Note: every value here is a machine-learned estimate of the named method's result; none was calculated or measured. Some random noise has been added.

Within estimated HSE06, the defect binding energy (pair and separate parts all uncharged, positive means bound) for interstitial H and Pd on the Zn sublattice on neighbouring sites in zinc-blende ZnTe comes to 2.2 eV.
Evaluating the defect binding energy (pair and separate parts all uncharged, positive means bound) for the Te_O substitutional defect and a single Hf atom replacing Si on neighbouring sites in orthorhombic Si2N2O with estimated HSE06 gives about -0.2 eV.
The estimated HSE06 prediction for the trapping energy (energy released when the neutral cluster binds one more neutral interstitial) of interstitial Mn trapped by the vacancy-dopant cluster Sb4V in silicon is 1.3 eV.
Modelling Ge (Fd-3m) containing an interstitial Ni atom attached to a vacancy with one Ga on neighbouring lattice sites (remark: all defects neutral) with estimated HSE06, one finds that the interstitial-to-cluster binding energy is about 3.0 eV.
